Estimates for ideal, clean interfaces

1. LaPt2(111)/Nb(110) junction: ML-predicted r2SCAN+rVV10 work of separation per unit area 3.2 J/m2
2. WN(10-10)/BaMg2Bi2(0001) junction: ML-predicted r2SCAN+rVV10 (remark: this method failed a lab check: work of separation) work of separation per unit area 0.9 J/m2
3. SnO2(101)/InGaO3(0001) junction: ML-predicted r2SCAN+rVV10 work of separation per unit area 1.9 J/m2
4. LaPt2(110)/Si(110) junction: ML-predicted r2SCAN+rVV10 (remark: this method failed a lab check: work of separation) work of separation per unit area 3 J/m2
5. rhombohedral BaTiO3(11-20)/Si(111) junction: ML-predicted r2SCAN+rVV10 work of separation per unit area 1.8 J/m2
6. Ti3SiC2(0001)/Zr5Si3(0001) junction: ML-predicted r2SCAN+rVV10 work of separation per unit area 4 J/m2
7. Tl(0001) in contact with anti-rutile-structured Ti2N(101): ML-predicted r2SCAN+rVV10 (remark: this method has passed no lab check, and failed one on pairs that react) interface separation energy 1.8 J/m2
8. TaNi3(010)/NbGe2(0001) junction: ML-predicted r2SCAN+rVV10 work of separation per unit area 4.2 J/m2
9. ThCu2P2(0001)/LaCuOS(001) junction: ML-predicted r2SCAN+rVV10 work of separation per unit area 1.4 J/m2
10. NiGe(001)/tetragonal MoO2(100) junction: ML-predicted r2SCAN+rVV10 work of separation per unit area 1.3 J/m2
11. YSF(10-10)/Nd2S3(101) junction: ML-predicted r2SCAN+rVV10 work of separation per unit area 0.9 J/m2
12. WTe2(001)/V3B2(100) junction: ML-predicted r2SCAN+rVV10 work of separation per unit area 1.6 J/m2
13. P4/mbm Ta3B2(110) on Pm-3m MgPd(110): ML-predicted r2SCAN+rVV10 work of separation per unit area 3.7 J/m2
14. LiTl(100)/WC(11-20) junction: ML-predicted r2SCAN+rVV10 work of separation per unit area 2.5 J/m2
15. Fdd2 PdF4(110) on I41/a SrMoO4(101): ML-predicted r2SCAN+rVV10 work of separation per unit area 0.7 J/m2
16. Pmmn RuB2(110) on F-43m GaAs(100): ML-predicted r2SCAN+rVV10 (remark: this method failed a lab check: work of separation) work of separation per unit area 1.7 J/m2